Surrogate-model predictions

At the surrogate r²SCAN+rVV10 level, a CsCl-type NdCd(111)/ilmenite-type CaSnO3(0001) stack (remark: this method failed a lab check: work of separation) shows a work of separation of 1.99 J/m².

According to surrogate r²SCAN+rVV10, an antiperovskite Na3OCl(100)/orthorhombic RuAs2(101) stack has a work of separation of 1.37 J/m².

According to surrogate r²SCAN+rVV10, an orthorhombic Ti3B4(001)/orthorhombic CoB(110) stack has a work of separation of 4.7 J/m².

At the surrogate r²SCAN+rVV10 level, a trigonal TiTe2(0001)/δ-NbN(100) stack shows a work of separation of 1.18 J/m².

According to surrogate r²SCAN+rVV10, a B2 ErMg(110)/pyrochlore Ca2Nb2O7(110) stack (remark: this method failed a lab check: work of separation) has a work of separation of 2.09 J/m².

According to surrogate r²SCAN+rVV10, a tetragonal Ta2Si(211)/fcc Pd(100) stack has a work of separation of 4.86 J/m².

At the surrogate r²SCAN+rVV10 level, an anti-PbCl2-type Cs2S(101)/orthorhombic AlInN2(010) [wurtzite (10-10)] stack shows a work of separation of 0.83 J/m².

At the surrogate r²SCAN+rVV10 level, a tetragonal CaMoO4(101)/hexagonal BaAgSb(10-10) stack shows a work of separation of 0.69 J/m².

According to surrogate r²SCAN+rVV10, I4/m Ba2CaWO6(110) on P-1 Nb2Se9(001) has a work of separation of 0.59 J/m².

At the surrogate r²SCAN+rVV10 level, P6/mmm BaAg5(10-10) on Fm-3m Ni(100) shows a work of separation of 2.62 J/m².

According to surrogate r²SCAN+rVV10, a tetragonal WSi2(001)/hexagonal BaAgP(0001) stack (remark: this method failed a lab check: work of separation) has a work of separation of 0.86 J/m².

According to surrogate r²SCAN+rVV10, a pyrite-type PdSb2(111)/hexagonal FeSn(10-10) stack has a work of separation of 1.8 J/m².

At the surrogate r²SCAN+rVV10 level, a hexagonal TiSe(10-10)/tetragonal Pt3Ge(101) stack shows a work of separation of 2.07 J/m².

At the surrogate r²SCAN+rVV10 level, a bcc W(110)/cubic RbCaF3(100) stack (remark: this method failed a lab check: work of separation) shows a work of separation of 0.59 J/m².

At the surrogate r²SCAN+rVV10 level, a MAX-phase Ti2GaN(0001)/orthorhombic CaTi2O4(010) stack shows a work of separation of 4.12 J/m².

According to surrogate r²SCAN+rVV10, a hexagonal BaAg5(11-21)/body-centered tetragonal In(001) stack has a work of separation of 1.48 J/m².

According to surrogate r²SCAN+rVV10, a scheelite-type SrZnF4(101)/trigonal MgAl2C2(10-11) stack has a work of separation of 1.72 J/m².

At the surrogate r²SCAN+rVV10 level, a monoclinic Ni5Ge3(110)/cubic YN(100) stack (remark: this method failed a lab check: work of separation) shows a work of separation of 1.89 J/m².

At the surrogate r²SCAN+rVV10 level, a film of Pd(111) on SiO2(001) (α-cristobalite structure) (remark: this method failed a lab check: a work of adhesion's change between two substrates) shows a work of separation of 1.7 J/m².

At the surrogate r²SCAN+rVV10 level, a tetragonal Bi2O2Se(112)/rhombohedral BiI3(0001) stack shows a work of separation of 0.28 J/m².

According to surrogate r²SCAN+rVV10, a film of In(101) on CaO(110) (rock salt structure) (remark: this method failed a lab check: a work of adhesion's change between two substrates) has a work of separation of 1.21 J/m².

According to surrogate r²SCAN+rVV10, P213 ZrOS(110) on F-43m CdTe(110) has a work of separation of 0.41 J/m².

At the surrogate r²SCAN+rVV10 level, a body-centered tetragonal In(110)/hexagonal Pd2Ge(10-10) stack shows a work of separation of 2.46 J/m².

At the surrogate r²SCAN+rVV10 level, a hexagonal SrPd5(0001)/rhombohedral AgScO2(01-12) stack (remark: this method failed a lab check: work of separation) shows a work of separation of 1.34 J/m².

At the surrogate r²SCAN+rVV10 level, Fd-3m Ge(110) on P21/c LaTaO4(001) shows a work of separation of 0.73 J/m².

According to surrogate r²SCAN+rVV10, a tetragonal BiOCl(001)/orthorhombic InSbS3(001) stack has a work of separation of 0.17 J/m².

According to surrogate r²SCAN+rVV10, a cubic Cu3Au(110)/rhombohedral B6P(10-11) stack (remark: this method failed a lab check: work of separation) has a work of separation of 3.06 J/m².

At the surrogate r²SCAN+rVV10 level, an orthorhombic SrGd2O4(001)/rock-salt TbN(100) stack shows a work of separation of 1.03 J/m².

According to surrogate r²SCAN+rVV10, a fcc Pb(111)/monoclinic Co2Al9(101) stack has a work of separation of 1.79 J/m².

At the surrogate r²SCAN+rVV10 level, P63/mcm Sc5Ge3(10-10) on I4/mmm Pt2Si(112) shows a work of separation of 3.41 J/m².

At the surrogate r²SCAN+rVV10 level, a B2 TiTc(110)/tetragonal Mo3B2(110) stack shows a work of separation of 6.62 J/m².

At the surrogate r²SCAN+rVV10 level, a cubic ZrRu(111)/orthorhombic TlI(001) stack (remark: this method failed a lab check: work of separation) shows a work of separation of 1.63 J/m².